Formula & Functional & Remark & Mass per unit volume [g cm⁻³] \\
\hline
amorphous Zr32Co26Y25P17 & ML-DFT (r2SCAN) & a learned potential made the glass & 5.99 \\
amorphous In62Sn38 oxide & ML-r2SCAN+rVV10 & a learned potential made the glass & 6.78 \\
amorphous Al0.76Mg0.24O0.23N0.77 & ML-r2SCAN+rVV10 & a learned potential made the glass & 2.97 \\
amorphous Al84Ga16 oxynitride with 16% N & ML-r2SCAN+rVV10 & a learned potential made the glass & 3.49 \\
amorphous Al2O3-SiO2-HfO2 (36.1 mol% Al2O3 and 17.7 mol% HfO2, balance SiO2) & ML-r2SCAN+rVV10 & a learned potential made the glass & 3.75 \\
amorphous S57Te26As17 & ML-r2SCAN+rVV10 & a learned potential made the glass & 3.69 \\
amorphous Co46B23Ta19Cr12 & ML-DFT (r2SCAN) & a learned potential made the glass & 10.58 \\
amorphous ZnO-Al2O3-GeO2-Nb2O5 (17.6 mol% Al2O3, 8.5 mol% GeO2 and 3.6 mol% Nb2O5, balance ZnO) & ML-r2SCAN+rVV10 & a learned potential made the glass & 4.67 \\
amorphous Sb33Te29Ge20Sn18 & ML-r2SCAN+rVV10 & a learned potential made the glass & 5.97 \\
amorphous P2O5-Al2O3-SiO2 (28.5 mol% P2O5 and 25.4 mol% Al2O3, balance SiO2) & ML-r2SCAN+rVV10 & a learned potential made the glass & 2.41 \\
amorphous Si0.62Al0.14Sr0.13B0.11O0.95N0.53 & ML-r2SCAN+rVV10 & a learned potential made the glass & 2.90 \\
amorphous Hf82La12Ni6 oxide & ML-r2SCAN+rVV10 & a learned potential made the glass & 8.96 \\